Rough figures, taken from calculations and perturbed at random

{"compound": "orthorhombic Si2N2O", "space_group": "Cmc21", "system": "interstitial chlorine diffusion, +1 charge state", "method": "approximate r2SCAN meta-GGA", "migration energy (Em) parallel to [0 0 1] [eV]": 0.69}
{"compound": "HfSiO4", "space_group": "I41/amd", "system": "Ti migration by the interstitial mechanism, zircon-type, charge +4", "method": "approximate HSE06 hybrid DFT", "remark": "r2SCAN's barrier changed by +0.55 eV from the smaller supercell to the larger, so it may not be converged in the cell's size", "migration energy (Em) parallel to [0 0 1] [eV]": 1.09}
{"compound": "zinc-blende InP", "space_group": "F-43m", "system": "diffusion of the S_P-V_P complex, neutral", "method": "approximate r2SCAN meta-GGA", "three-dimensional migration energy [eV]": 2.39}
{"compound": "zinc-blende BN", "space_group": "F-43m", "system": "diffusion of the O_N-V_N complex, +2 charge state", "method": "approximate r2SCAN meta-GGA", "remark": "The guest and the vacancy have formal charges of one sign, so they may repel, and be kept together only by the definition", "three-dimensional migration energy [eV]": 6.78}
{"compound": "corundum Al2O3", "space_group": "R-3c", "system": "diffusion of the C_O-V_O complex, neutral", "method": "approximate r2SCAN meta-GGA", "three-dimensional migration energy [eV]": 2.83}
{"compound": "rhombohedral YOF", "space_group": "R-3m", "system": "interstitial boron diffusion, -1 charge state", "method": "approximate r2SCAN meta-GGA", "remark": "At the lowest form the closed shell isn't the lowest electronic state", "migration energy in the (0 0 1) plane [eV]": 0.65}
{"compound": "rhombohedral LaAlO3", "space_group": "R-3c", "system": "interstitial beryllium diffusion, +2 charge state", "method": "approximate r2SCAN meta-GGA", "three-dimensional migration energy [eV]": 1.21}
{"compound": "rhombohedral LiTaO3", "space_group": "R3c", "system": "interstitial platinum diffusion, neutral", "method": "approximate r2SCAN meta-GGA", "migration energy (Em) parallel to [2 1 1] [eV]": 0.48}